Estimates, from a fitted model

Columns: ML-estimated formation enthalpy [eV/atom]; ML-estimated thermal expansion coefficient α [10⁻⁶/K]
FeCdO2 (R-3m): -1.4 10.5
ClF₅ (C2/c, monoclinic): -0.71 43.9
SmTeS₃: -1.2 14.8
AlAu₂ (Pmma, orthorhombic): -0.34 17.7
Be2Rb4SnClF9: -3.0 28.3
BiS0.7Se0.3I: -0.39 22.0
AlTl₃: 0.05 28.3
KH₃SeS₅: -0.33 30.4